Output of a DFT surrogate for real and hypothetical materials (not calculations).

NbAsF10 (P-1), (01-4) surface, from the bulk band edges
functional: ML-HSE06
ionization potential (IP): 11.94 eV

SrTiN2 (strontium titanium nitride) (P4/mbm), (110) surface plane, from the bulk band edges
functional: ML-HSE06
ionization potential (IP): 4.21 eV

BiGaCr2O6 (bismuth gallium chromium oxide) (C2/c), (001) surface plane, from the bulk band edges
functional: ML-HSE06
ionization potential (IP): 5.68 eV

K4CoP2S8(211) surface (P-1), from the bulk band edges
functional: ML-HSE06
ionization potential (IP): 5.49 eV